{"compound": "Sr₅Ti₇Si₂O₂₃", "space_group": "Pmna", "method": "ML-r2SCAN meta-GGA", "mean linear thermal expansion at 300 K [ppm/K]": 7}
{"compound": "Zr₅Al₁₂Sn₁₅S₄", "space_group": "R-3m", "method": "ML-r2SCAN meta-GGA", "mean linear thermal expansion at 300 K [ppm/K]": 10}
{"compound": "spinel nickel germanate", "method": "ML-r2SCAN, quasi-harmonic to first order", "mean linear thermal expansion at 300 K by r2SCAN [10⁻⁶/K]": 6}
{"compound": "Fe₃Cu₂Ge₅", "space_group": "C2/m", "method": "ML-r2SCAN, quasi-harmonic to first order", "mean linear thermal expansion at 300 K by r2SCAN [10⁻⁶/K]": 15}
{"compound": "MgSr₃TiB₃P₃O₁₈", "space_group": "P-6c2", "method": "ML-r2SCAN, quasi-harmonic to first order", "mean linear thermal expansion at 300 K by r2SCAN [10⁻⁶/K]": 5}
{"compound": "Cu₃Ga", "space_group": "Pmmn", "method": "ML-r2SCAN meta-GGA", "mean linear thermal expansion at 300 K [ppm/K]": 17}
{"compound": "Zn₃CdGe₄As₈", "space_group": "I-42d", "method": "ML-r2SCAN meta-GGA", "mean linear thermal expansion at 300 K [ppm/K]": 7}
{"compound": "Ba₃LaNb₂O₉", "space_group": "P-3m1", "method": "ML-r2SCAN, quasi-harmonic to first order", "mean linear thermal expansion at 300 K by r2SCAN [10⁻⁶/K]": 9}